Machine-learning estimates, not calculations

ML-predicted r2SCAN gives N_C bound to a nearest-neighbour C vacancy, q = -1 in 3C-SiC a migration barrier of 3.77 eV.